Estimated by a model fitted to DFT

Calculations on Ge on the Si sublattice directly beside an interstitial Cr atom in 4H-SiC with surrogate HSE06 (remark: shallow levels aren't counted) yield a E(+1/0) − E_VBM of 2.43 eV. Calculations on the P_O-N_i pair in alpha-quartz SiO2 with ML-estimated HSE06 (remark: shallow levels aren't counted) yield a transition level above valence band (0/-1) of 5.8 eV. Calculations on Be on Hf's site next to Ca on Hf's site in m-HfO2 with ML-predicted HSE06 (remark: shallow levels aren't counted) yield a ε(0/-1) referenced to the valence band edge of 1.3 eV. With estimated HSE06, we obtain for the nearest-neighbour pair of K at a site normally held by Al and the Sr_Al substitutional defect in α-Al2O3 (remark: shallow levels aren't counted) a location of ε(+2/+1) above the valence band edge of 0.28 eV. With ML-predicted HSE06, we obtain for the 1NN complex of the Be_Ge substitutional defect with the Ge monovacancy in quartz-type GeO2 (remark: shallow levels aren't counted) a ε(-1/-2) referenced to the valence band edge of 3.28 eV. Calculations on Cl replacing an O atom next to a Li atom at an interstitial site in MgO in Fm-3m with ML-estimated HSE06 (remark: shallow levels aren't counted) yield a +2/0 charge-state transition energy above the VBM of 6.37 eV. Calculations on a titanium atom occupying a copper site paired with a cobalt interstitial in Cu2O in Pn-3m with estimated HSE06 (remark: shallow levels aren't counted) yield a thermodynamic +2/+1 level above the valence band of 0.82 eV. Calculations on Ca on Be's site next to Zn on Be's site in wurtzite BeO with ML-predicted HSE06 (remark: shallow levels aren't counted) yield a transition level above valence band (+1/0) of 1.54 eV. With ML-predicted HSE06, we obtain for a nearest-neighbor pair of a F interstitial and Na on the Sc site in cubic Sc2O3 in Ia-3 (remark: shallow levels aren't counted) an energy of the -1/-2 transition above the valence band top of 1.93 eV. With surrogate HSE06, we obtain for Hf at a Ga site paired with Te substituting for O in β-Ga2O3 (remark: shallow levels aren't counted) a thermodynamic +3/+1 level above the valence band of 1.31 eV. With ML-estimated HSE06, we obtain for In at a site normally held by Zn in the first coordination shell of a vacancy on the Zn sublattice in zinc-blende ZnSe (remark: shallow levels aren't counted) a transition level above valence band (+1/0) of 0.34 eV. With estimated HSE06, we obtain for a nearest-neighbor pair of In substituting for Hf and Ga in place of one O atom in HfZrO4 in Pc (an ordered alloy) (remark: shallow levels aren't counted) a transition level above valence band (-1/-2) of 3.41 eV. Calculations on Mg substituting for In beside As in place of one In atom in zinc-blende InP with estimated HSE06 (remark: shallow levels aren't counted) yield a transition level above valence band (+1/0) of 0.87 eV. Calculations on an extra Be atom between lattice sites adjacent to a vacancy on the O sublattice in anatase TiO2 with ML-HSE06 (remark: shallow levels aren't counted) yield a ε(+4/+2) referenced to the valence band edge of 3.57 eV. With ML-predicted HSE06, we obtain for the Cu_i defect next to substitutional Re on the Si site in hafnon, HfSiO4 (remark: shallow levels aren't counted) a location of ε(-2/-3) above the valence band edge of 6.73 eV. Calculations on substitutional Al on the Zn sublattice paired with substitutional Re on the Zn sublattice in crystalline InGaZnO4, with Ga and Zn ordered in rows with surrogate HSE06 (remark: shallow levels aren't counted) yield a transition level above valence band (+5/+4) of 0.69 eV.